{"compound": "K0.5Ag0.5TaO3/LaAl0.5Lu0.5O3 heterojunction, (001) orientation, at the in-plane lattice constant of PbHfO3", "method": "an ML model of a dielectric-dependent hybrid + spin-orbit coupling", "remark": "this method failed a lab check", "E_v(K0.5Ag0.5TaO3) - E_v(LaAl0.5Lu0.5O3) [eV]": 0.10}
{"compound": "Sr0.5Ca0.5SnO3/sodium antimonate heterojunction, (001) orientation, at the in-plane lattice constant of SrHf0.25Ti0.75O3", "method": "an ML model of a dielectric-dependent hybrid + spin-orbit coupling", "remark": "this method failed a lab check", "E_v(Sr0.5Ca0.5SnO3) - E_v(NaSbO3) [eV]": -0.01}
{"compound": "Ca0.5Pb0.5HfO3/strontium stannate heterojunction, (001) orientation, at the in-plane lattice constant of SrHfO3", "method": "an ML model of a dielectric-dependent hybrid + spin-orbit coupling", "remark": "this method failed a lab check", "E_v(Ca0.5Pb0.5HfO3) - E_v(SrSnO3) [eV]": 1.58}
{"compound": "sodium niobate/strontium stannate heterojunction, (001) orientation, at the in-plane lattice constant of Sr0.5Pb0.5Zr0.25Sn0.75O3", "method": "an ML model of a dielectric-dependent hybrid + spin-orbit coupling", "remark": "this method failed a lab check", "E_v(NaNbO3) - E_v(SrSnO3) [eV]": 0.80}
{"compound": "Ba0.5Pb0.5Ti0.5Ge0.5O3/lanthanum scandate heterojunction, (001) orientation, at the in-plane lattice constant of YLuO3", "method": "an ML model of a dielectric-dependent hybrid + spin-orbit coupling", "remark": "this method failed a lab check", "E_v(Ba0.5Pb0.5Ti0.5Ge0.5O3) - E_v(LaScO3) [eV]": 0.55}
{"compound": "sodium antimonate/Ba0.5Sr0.5HfO3 heterojunction, (001) orientation, at the in-plane lattice constant of PbSn0.5Ti0.5O3", "method": "an ML model of a dielectric-dependent hybrid + spin-orbit coupling", "remark": "this method failed a lab check", "E_v(NaSbO3) - E_v(Ba0.5Sr0.5HfO3) [eV]": -0.27}
{"compound": "β-Al0.75In0.25GaO3/β-(Al0.75In0.25)2O3 heterojunction, (010) orientation, at the in-plane lattice constant of β-Al0.5Ga1.5O3", "method": "an ML model of a dielectric-dependent hybrid + spin-orbit coupling", "remark": "this method failed a lab check", "E_v(β-Al0.75In0.25GaO3) - E_v(β-Al1.5In0.5O3) [eV]": 0.26}
{"compound": "calcium stannate/sodium antimonate heterojunction, (001) orientation, at the in-plane lattice constant of KTaO3", "method": "an ML model of a dielectric-dependent hybrid + spin-orbit coupling", "remark": "this method failed a lab check", "E_v(CaSnO3) - E_v(NaSbO3) [eV]": -0.13}
{"compound": "lead titanate/lanthanum gallate heterojunction, (001) orientation, at the in-plane lattice constant of KNbO3", "method": "an ML model of a dielectric-dependent hybrid + spin-orbit coupling", "remark": "this method failed a lab check", "E_v(PbTiO3) - E_v(LaGaO3) [eV]": 1.14}
{"compound": "SrZr0.25Ge0.75O3/KNb0.75Sb0.25O3 heterojunction, (001) orientation, at the in-plane lattice constant of Sr0.5Pb0.5TiO3", "method": "an ML model of a dielectric-dependent hybrid + spin-orbit coupling", "remark": "this method failed a lab check", "E_v(SrZr0.25Ge0.75O3) - E_v(KNb0.75Sb0.25O3) [eV]": 0.30}
{"compound": "La0.5Y0.5Sc0.25In0.75O3/BaZrO3 on Ba0.5Ca0.5ZrO3(001)", "method": "an ML model of a dielectric-dependent hybrid + spin-orbit coupling", "remark": "this method failed a lab check", "E_v(La0.5Y0.5Sc0.25In0.75O3) - E_v(BaZrO3) [eV]": 0.37}
{"compound": "BaSn0.5Ge0.5O3/LaGa0.5In0.5O3 heterojunction, (001) orientation, at the in-plane lattice constant of SrTiO3", "method": "an ML model of a dielectric-dependent hybrid + spin-orbit coupling", "remark": "this method failed a lab check", "E_v(BaSn0.5Ge0.5O3) - E_v(LaGa0.5In0.5O3) [eV]": -0.21}
{"compound": "PbHf0.75Sn0.25O3/sodium antimonate heterojunction, (001) orientation, at the in-plane lattice constant of La0.5Y0.5LuO3", "method": "an ML model of a dielectric-dependent hybrid + spin-orbit coupling", "remark": "this method failed a lab check", "E_v(PbHf0.75Sn0.25O3) - E_v(NaSbO3) [eV]": 1.00}
{"compound": "potassium niobate/PbTi0.5Ge0.5O3 heterojunction, (001) orientation, at the in-plane lattice constant of Ba0.5Pb0.5TiO3", "method": "an ML model of a dielectric-dependent hybrid + spin-orbit coupling", "remark": "this method failed a lab check", "E_v(KNbO3) - E_v(PbTi0.5Ge0.5O3) [eV]": -0.90}
{"compound": "KTa0.5Sb0.5O3/calcium hafnate heterojunction, (001) orientation, at the in-plane lattice constant of NdScO3", "method": "an ML model of a dielectric-dependent hybrid + spin-orbit coupling", "remark": "this method failed a lab check", "E_v(KTa0.5Sb0.5O3) - E_v(CaHfO3) [eV]": -0.09}
{"compound": "K0.5Na0.5Ta0.25Nb0.75O3/Ba0.5Pb0.5Hf0.25Ti0.75O3 heterojunction, (001) orientation, at the in-plane lattice constant of LaScO3", "method": "an ML model of a dielectric-dependent hybrid + spin-orbit coupling", "remark": "this method failed a lab check", "E_v(K0.5Na0.5Ta0.25Nb0.75O3) - E_v(Ba0.5Pb0.5Hf0.25Ti0.75O3) [eV]": -0.39}